In3Sb3O11 [R-3], (10-11) surface
functional: ML-r2SCAN meta-GGA
surface formation energy: 0.66 J m⁻²

tetragonal Co$_{3}$Mo$_{3}$Ir$_{2}$N [I$\bar{4}$m2, #119]
functional: ML-r2SCAN meta-GGA
predicted band gap: 0.00 eV

(10$\bar{1}$) monoclinic CsErBr$_{4}$ surface [C2/c, #15]
functional: ML-r2SCAN+rVV10
remark: 4f levels left out
valence band maximum below the vacuum level: 6.85 eV

Ni2Ru2Rh [C2/m]
functional: ML-r2SCAN meta-GGA
ΔH$_{f}$: 0.08 eV atom⁻¹

(001) triclinic Cu(SCN)$_{2}$ surface [P$\bar{1}$, #2]
functional: ML-r2SCAN+rVV10
valence band maximum below the vacuum level: 6.36 eV

amorphous Hf95La5 oxynitride with 45% N
functional: ML-r2SCAN+rVV10
remark: a learned potential made the glass
modulus of elasticity: 159 GPa

monoclinic Na₃HfIrO₅ [C2/m, monoclinic]
functional: ML-r2SCAN+U
B$_{0}$: 111 GPa

tetragonal La$_{2}$In$_{2}$BiRuO$_{11}$ [I4$_{1}$/acd, #142]
functional: ML-r2SCAN meta-GGA
Tr(κ$_{L}$)/3 of the isotopically pure material at 300 K (BTE, r2SCAN functional): 3.6 W m-1 K-1

Sr10O(PO4)6 [P3]
functional: ML-HSE06 hybrid DFT
predicted band gap: 4.64 eV

orthorhombic Sr$_{3}$Bi$_{2}$S$_{6}$ [Cmcm, #63]
functional: ML-r2SCAN meta-GGA
predicted band gap: 1.33 eV

cubic Mo$_{3}$Mn$_{2}$GaN [Fd$\bar{3}$m, #227]
functional: ML-r2SCAN meta-GGA
ΔH$_{f}$: -0.26 eV atom⁻¹

In$_{0.1875}$Al$_{0.0625}$Ga$_{0.75}$As/GaAs heterojunction, pseudomorphic on InSb(001)
functional: ML-HSE06+SOC
remark: this method failed a lab check
CBM of GaAs relative to In$_{0.1875}$Al$_{0.0625}$Ga$_{0.75}$As: 0.01 eV

monoclinic Sc$_{3}$In$_{3}$Se$_{8}$S [P2, #3]
functional: ML-r2SCAN and r2SCAN+rVV10
ε$_{s}$: 17.4

β-AlIn$_{0.25}$Ga$_{0.75}$O$_{3}$/β-AlIn$_{0.5}$Ga$_{0.5}$O$_{3}$ heterojunction, pseudomorphic on β-Al$_{0.5}$Ga$_{1.5}$O$_{3}$(001)
functional: an ML model of a dielectric-dependent hybrid+SOC
remark: this method failed a lab check
VBM of β-AlIn$_{0.25}$Ga$_{0.75}$O$_{3}$ relative to β-AlIn$_{0.5}$Ga$_{0.5}$O$_{3}$: -0.22 eV

(10$\bar{1}$1) hexagonal Hg$_{2}$PbGeP$_{4}$ surface [P$\bar{6}$m2, #187]
functional: ML-r2SCAN meta-GGA
surface formation energy: 0.35 J m⁻²

orthorhombic SrSc$_{2}$O$_{4}$ [Cmcm, #63], strontium on the scandium site, at the defect's most favorable μ limit
functional: ML-r2SCAN with HSE06 band edges
remark: further charges may be stable
formation energy with the Fermi level at midgap: 0.94 eV